Values estimated by a neural network (not calculations)

With ML-hybrid DFT (HSE06), we obtain for monoclinic KSrLaH<sub>6</sub> (space group Pm, no. 6) a predicted band gap with spin-orbit coupling of 3.6 eV. With ML-DFT (r2SCAN), we obtain for tetragonal PbNbTeO<sub>6</sub> (space group P4mm, no. 99) a predicted band gap with spin-orbit coupling of 0.1 eV. Calculations on triclinic Pb<sub>3</sub>(CN<sub>3</sub>)<sub>2</sub> (space group P-1, no. 2) with ML-hybrid DFT (HSE06) yield a predicted band gap with spin-orbit coupling of 2.3 eV. Calculations on orthorhombic Tl<sub>4</sub>CrF<sub>6</sub> (space group Cccm, no. 66) with ML-hybrid DFT (HSE06) yield a predicted band gap with spin-orbit coupling of 2.2 eV. With ML-hybrid DFT (HSE06), we obtain for orthorhombic Be<sub>7</sub>GeCN<sub>7</sub> (space group Pbcn, no. 60) a predicted band gap with spin-orbit coupling of 3.2 eV. With ML-r²SCAN+U, we obtain for monoclinic Ta<sub>5</sub>Ni<sub>2</sub>AsO<sub>17</sub> (space group C2, no. 5) a predicted band gap with spin-orbit coupling of 2.7 eV. With ML-r²SCAN+U, we obtain for Na2Re2O7 (space group C2/m) a predicted band gap with spin-orbit coupling of 0.7 eV. With ML-DFT (r2SCAN), we obtain for tetragonal Ba<sub>2</sub>Au<sub>3</sub>Ga<sub>4</sub>Ge (space group P-4m2, no. 115) a predicted band gap with spin-orbit coupling of 0.0 eV.